Estimated by a model fitted to DFT

Pd₃Te₂(110)/hexagonal YSi₂(112̄0) interface by surrogate r2SCAN+rVV10 → work of separation 2.14 J/m2
Si(110)/CuScO₂(112̄2) interface by surrogate r2SCAN+rVV10 → work of separation 1.93 J/m2
InP(110)/CdGeAs₂(110) interface by surrogate r2SCAN+rVV10 → work of separation 1.51 J/m2
TaIr₃(111)/Pt(100) interface by surrogate r2SCAN+rVV10 → work of separation 5.06 J/m2
Pd₃Sn(111)/monoclinic MoO₂(010) interface by surrogate r2SCAN+rVV10 → work of separation 1.19 J/m2
PtGe₂(110)/ZrAl₃(001) interface by surrogate r2SCAN+rVV10 → work of separation 2.06 J/m2
Im-3m V(100) on Pm-3m Cu3Au(100) by surrogate r2SCAN+rVV10 → work of separation 3.48 J/m2
ThRh₃(100)/Nb(110) interface by surrogate r2SCAN+rVV10 → work of separation 5.34 J/m2
Cr₂AlC(0001)/In(101) interface by surrogate r2SCAN+rVV10 → work of separation 3.02 J/m2
VIr₃(100)/Ni₃P(100) interface by surrogate r2SCAN+rVV10 → work of separation 4.76 J/m2
ScRh₃(100)/Li₂O(111) interface by surrogate r2SCAN+rVV10 (remark: this method failed a lab check: work of separation) → work of separation 1 J/m2
Er(101̄0)/YbSi₂(112̄1) interface by surrogate r2SCAN+rVV10 → work of separation 2.97 J/m2
Ti₂AlN(0001)/TaO₂(100) interface by surrogate r2SCAN+rVV10 → work of separation 4.39 J/m2
NaH(100)/polar orthorhombic ZrO₂(100) interface by surrogate r2SCAN+rVV10 → work of separation 0.68 J/m2
TaAs₂(201̄)/AgCl(100) interface by surrogate r2SCAN+rVV10 (remark: this method failed a lab check: work of separation) → work of separation 0.87 J/m2
CaAg(010)/TiC(100) interface by surrogate r2SCAN+rVV10 → work of separation 1.64 J/m2